compound	symmetry	method	interband ε2 (0.5 eV)
La₆SbP₂S₃	C2/m	ML-r²SCAN+rVV10	18.2
SrMgZn₂In	Imm2	ML-DFT-r2SCAN	40.3
Nb₃Zr₇Ga₃Sb₃	R3̄m	ML-DFT-r2SCAN	60
Au2PdAl	P4/mmm	ML-DFT-r2SCAN	36.8
Sc2MnRh3Ga3	Amm2	ML-DFT-r2SCAN	65
LaScAs2	P4/nmm	ML-DFT-r2SCAN	5.2
Ba₁₆MgIn₄Au₃	Amm2	ML-DFT-r2SCAN	47
In₂Si₂TcNi₁₁Rh₂	R3m	ML-DFT-r2SCAN	96
YbAl₂Ga₂	I4/mmm	ML-DFT-r2SCAN	49
Sc₂TiMoN₄	P2/m	ML-DFT-r2SCAN	41.3
Ag₃SeS₄	I4̄2m	ML-r²SCAN+rVV10	12.4
Pt₂Zn₂Al	C2/m	ML-DFT-r2SCAN	40.3
TaNbGe	Pnma	ML-DFT-r2SCAN	66
La₃Fe₅Si₈	P4₂/mmc	ML-DFT-r2SCAN	53
SrEuAg₂S₂F₂	P4mm	ML-DFT-r2SCAN	2.23
CaMg₃Zn	P2₁/m	ML-DFT-r2SCAN	104
Ba₂Zn₂GeAs₄	Cmm2	ML-r²SCAN+rVV10	1.92
BaMg₁₀Sn₃B₉C₂	I4̄2m	ML-DFT-r2SCAN	33.8
LaBa₄In	Cmcm	ML-DFT-r2SCAN	51
ScRh7As2	I4/mmm	ML-DFT-r2SCAN	82
SrPtZn₂Ga	Imm2	ML-DFT-r2SCAN	61
La₃Sc₃Pd₂Rh₂	P1̄	ML-DFT-r2SCAN	77
SRh₄PdGa₂	P4/mmm	ML-DFT-r2SCAN	49
Ba₃EuCu₄	P3m1	ML-r²SCAN+rVV10	57
SrYIn₆	P4/mmm	ML-DFT-r2SCAN	66
Ca3HfAl2Bi3	Fmmm	ML-r²SCAN+rVV10	12.5
SbTe₂Se₆	C2/m	ML-r²SCAN+rVV10	6.8
Nb4NiC3	P63/mmc	ML-DFT-r2SCAN	64
Ni₂NbSi	Cmcm	ML-DFT-r2SCAN	35.5
Ag₃Pt₂Sn	Pmc2₁	ML-DFT-r2SCAN	85
Sc₂Ni₂Ge₂C	I4/mmm	ML-DFT-r2SCAN	54
Sc5NiAu2	Pbam	ML-DFT-r2SCAN	61